formula; symmetry; functional; cohesive energy of the solid [eV atom⁻¹]
La-Pd-Nb-Ni compound La6PdNbNi2; #146; ML-r²SCAN; 4.50
Ga2SiO3; #62; ML-r²SCAN; 5.12
SrMg3GeN4; #15; ML-r²SCAN; 4.13
Sc4GeP3W4S9; #1; ML-r²SCAN; 5.43
Si8GeAs3Ru4; Cmcm; ML-r²SCAN; 4.96
barium bismuth scandium sulfide BaBiScS4; #19; ML-r²SCAN; 4.56
Y4Mg2In2Ga3Pd3; #166; ML-r²SCAN; 3.96
Li2HgSnSe3Te; Cm; ML-r2SCAN+rVV10; 2.96
gadolinium yttrium oxide Gd8Y2O15; #164; ML-r²SCAN; 7.10
Ba-Sr-Mg compound Ba2Sr2Mg3; #166; ML-r²SCAN; 1.84
Ga-Rh-Ir compound GaRhIr; #194; ML-r²SCAN; 5.46
YCdAsO; #166; ML-r²SCAN; 4.68